Output of a DFT surrogate for possibly hypothetical materials (not first-principles results):

When TiPd9In2 in P4/mmm is calculated with ML-DFT (r2SCAN), the sunlight absorbed by an opaque piece is 36 %.

We ran ML-DFT (r2SCAN) on AgAl2 in R-3m and found that its sunlight absorbed by an opaque piece is 19 %.

When LaPd7P2 in I4/mmm is calculated with ML-DFT (r2SCAN), the sunlight absorbed by an opaque piece is 49 %.

When Ag4GaAl2 in P3m1 is calculated with ML-DFT (r2SCAN), the sunlight absorbed by an opaque piece is 21 %.

We ran ML-DFT (r2SCAN) on Mg12Ga18Ni25Ru5 in I4cm and found that its sunlight absorbed by an opaque piece is 39 %.

We ran ML-DFT (r2SCAN) on Sc3TiAs4 in Cmmm and found that its sunlight absorbed by an opaque piece is 56 %.

When Ca2CuAu2 in P4/ncc is calculated with ML-DFT (r2SCAN), the sunlight absorbed by an opaque piece is 33 %.

When In5B2S in I4/mcm is calculated with ML-DFT (r2SCAN), the sunlight absorbed by an opaque piece is 36 %.

We ran ML-DFT (r2SCAN) on MoPd2Pt in P4/mmm and found that its sunlight absorbed by an opaque piece is 29 %.

When Mg4Bi in Imma is calculated with ML-DFT (r2SCAN), the sunlight absorbed by an opaque piece is 24 %.

We ran ML-DFT (r2SCAN) on Mg2Ti2Al3Co2Pd2 in Immm and found that its sunlight absorbed by an opaque piece is 43 %.

We ran ML-DFT (r2SCAN) on HfZnMo in P321 and found that its sunlight absorbed by an opaque piece is 41 %.

When ZnN2 in I4/mmm is calculated with ML-DFT (r2SCAN), the sunlight absorbed by an opaque piece is 47 %.

When CaHf2Zn3 in I-43m is calculated with ML-DFT (r2SCAN), the sunlight absorbed by an opaque piece is 45 %.

When PuTeS in Cmcm is calculated with ML-r²SCAN+rVV10, the sunlight absorbed by an opaque piece is 63 %.

When Ca4Y2Ni6Ge3 in Cm is calculated with ML-DFT (r2SCAN), the sunlight absorbed by an opaque piece is 44 %.

We ran ML-r²SCAN+rVV10 on Ag3SeF6 in Cmc2_1 and found that its sunlight absorbed by an opaque piece is 80 %.

When Ba2Pd3BiSb4 in P-4m2 is calculated with ML-r²SCAN+rVV10, the sunlight absorbed by an opaque piece is 47 %.

When Sc4VAsTe2 in P2/m is calculated with ML-r²SCAN+rVV10, the sunlight absorbed by an opaque piece is 60 %.

When BaZrPd12Au9 in R-3m is calculated with ML-DFT (r2SCAN), the sunlight absorbed by an opaque piece is 40 %.

When Ba2C3 in I-43d is calculated with ML-DFT (r2SCAN), the sunlight absorbed by an opaque piece is 58 %.

We ran ML-DFT (r2SCAN) on La8CuY2 in C2/m and found that its sunlight absorbed by an opaque piece is 32 %.

We ran ML-DFT (r2SCAN) on Eu2O2(GeP2) in P-3m1 and found that its sunlight absorbed by an opaque piece is 75 %.

We ran ML-DFT (r2SCAN) on ScTiAu4Ba2 in P4/mmm and found that its sunlight absorbed by an opaque piece is 46 %.